Every entry in this file is a machine-learned estimate of what the listed functional would return, not a calculated or measured result. Some random noise has been added.

Note that the estimated r2SCAN+rVV10 work of adhesion (energy per area to part the interface into relaxed surfaces, leaving the impurity where the energy is lower) for Ru(0001) on SrO(001) (rock salt structure) with Cl impurities at 1.1e15 cm⁻² between them (remark: this method failed a lab check: a work of adhesion's change between two substrates) is 0.74 J/m2.
Density functional theory with estimated r2SCAN+rVV10 puts the work of separation (relaxed separated slabs minus the joined interface, per unit area, with the impurity on its preferred side) for Os(0001)/wurtzite-type ZnO(10-10) with a sheet density of 6.0e14 S atoms per cm² between film and substrate (remark: this method failed a lab check: a work of adhesion's change between two substrates) at 0.51 J/m².
According to estimated r2SCAN, the relaxed separation work for a film of Cr(110) on rock salt-type ZrN(110) with B at 0.44 monolayer coverage at the interface (remark: not checked against measurements) equals 4.3 J/m².
The estimated r2SCAN functional places the work of separation after relaxation for the CoAl(110)/TiSi2(001) (C54 structure) stack with N at a coverage of 2/3 ML between the layers (remark: not checked against measurements) at 1.76 J/m2.
[estimated r2SCAN+rVV10] The relaxed separation work for TaSi2(11-21) (C40 structure) coated with Au(111), with an amount of Cr equivalent to 3/4 ML at the boundary (remark: this method has passed no lab check, and failed one on pairs that react) is 3.5 J/m2.
The relaxed work of separation (cost per unit area of detaching the film, with the impurity on the more favourable face) obtained with estimated r2SCAN+rVV10 for bixbyite-type In2O3(110) coated with Rh(001), with a sheet density of 9.6e14 S atoms per cm² at the boundary (remark: this method failed a lab check: a work of adhesion's change between two substrates) is 0.37 J/m².
